Surrogate-model predictions

Task: estimate the ML-r2SCAN+rVV10 result for ScPt$_{3}$(100) grown on LaPt$_{2}$(111).
Answer: W$_{sep}$ 3.77 J/m2

Q: What does ML-r2SCAN+rVV10 give for PtAl(111) grown on neodymium(0001)?
A: The W$_{sep}$ is 3.29 J/m2.

Q: What does ML-r2SCAN+rVV10 give for Na(110) on N-ended TaN(10−12) (tungsten carbide structure) (remark: this method has passed no lab check, and failed one on pairs that react)?
A: The W$_{sep}$ is 1.36 J/m2.

Task: estimate the ML-r2SCAN+rVV10 result for P63/mcm Hf5Si3(0001) on P63/mmc AuSn(0001).
Answer: W$_{sep}$ 3.75 J/m2

Q: What does ML-r2SCAN+rVV10 give for lead(001) on a hafnium nitride (001) (rock salt type) substrate (remark: this method has passed no lab check, and failed one on pairs that react)?
A: The W$_{sep}$ is 1.37 J/m2.

Q: What does ML-r2SCAN+rVV10 give for Imm2 Cu2GeTe3(121) on P63/mmc Cr2AlC(0001)?
A: The W$_{sep}$ is 2.85 J/m2.

Task: estimate the ML-r2SCAN+rVV10 result for Bi$_{3}$Se$_{4}$(0001) grown on molybdenum mononitride (11$\bar{2}$0).
Answer: W$_{sep}$ 2.03 J/m2

Task: estimate the ML-r2SCAN+rVV10 result for Ta$_{2}$Se$_{3}$(10$\bar{1}$) grown on cubic cadmium selenide (110) (remark: this method failed a lab check: work of separation).
Answer: W$_{sep}$ 0.3 J/m2

Task: estimate the ML-r2SCAN+rVV10 result for Im-3m W(110) on Fm-3m ZrC(100).
Answer: W$_{sep}$ 3.68 J/m2

Q: What does ML-r2SCAN+rVV10 give for tantalum monoboride (010) grown on scandium disilicate (110) (remark: this method failed a lab check: work of separation)?
A: The W$_{sep}$ is 2.52 J/m2.

Task: estimate the ML-r2SCAN+rVV10 result for CuZn(110) on a Ta-terminated ditantalum nitride (10$\bar{1}$1) (ε-Fe2N type) substrate (remark: this method has passed no lab check, and failed one on pairs that react).
Answer: W$_{sep}$ 3.83 J/m2

Q: What does ML-r2SCAN+rVV10 give for P4/mbm V3B2(100) on Pnna SnWO4(010) (remark: this method failed a lab check: work of separation)?
A: The W$_{sep}$ is 2.58 J/m2.

Task: estimate the ML-r2SCAN+rVV10 result for Ba$_{2}$Nb$_{5}$O$_{9}$(001) grown on magnesium tantalate (100) (remark: this method failed a lab check: work of separation).
Answer: W$_{sep}$ 1.33 J/m2

Task: estimate the ML-r2SCAN+rVV10 result for molybdenum digermanide (001) grown on TiRu(110).
Answer: W$_{sep}$ 3.83 J/m2

Task: estimate the ML-r2SCAN+rVV10 result for Fm-3m Co2FeAl(110) on Fd-3m Si(100) (remark: this method failed a lab check: work of separation).
Answer: W$_{sep}$ 3.45 J/m2

Task: estimate the ML-r2SCAN+rVV10 result for Im-3m Mo(111) on Im-3m Fe(111).
Answer: W$_{sep}$ 4.45 J/m2

Q: What does ML-r2SCAN+rVV10 give for Pm-3m NdZn(100) on Pnma PtSi(011)?
A: The W$_{sep}$ is 3.02 J/m2.

Q: What does ML-r2SCAN+rVV10 give for hafnium ditelluride (0001) grown on neodymium monosulfide (100)?
A: The W$_{sep}$ is 0.71 J/m2.

Q: What does ML-r2SCAN+rVV10 give for tantalum diantimonide (20$\bar{1}$) grown on calcium cyanamide (01$\bar{1}$2) (remark: this method failed a lab check: work of separation)?
A: The W$_{sep}$ is 0.35 J/m2.

Task: estimate the ML-r2SCAN+rVV10 result for HoTl(110) grown on ruthenium dioxide (110).
Answer: W$_{sep}$ 3.99 J/m2

Task: estimate the ML-r2SCAN+rVV10 result for magnesium(0001) grown on Pt$_{3}$Si(110).
Answer: W$_{sep}$ 3.27 J/m2

Task: estimate the ML-r2SCAN+rVV10 result for InSbS$_{3}$(001) grown on molybdenum trioxide (100).
Answer: W$_{sep}$ 0.19 J/m2

Task: estimate the ML-r2SCAN+rVV10 result for scandium trialuminide (100) grown on strontium(10$\bar{1}$0).
Answer: W$_{sep}$ 1.56 J/m2

Q: What does ML-r2SCAN+rVV10 give for platinum(001) on a scandium disilicate (110) (thortveitite type) substrate (remark: this method failed a lab check: a work of adhesion's change between two substrates)?
A: The W$_{sep}$ is 0.95 J/m2.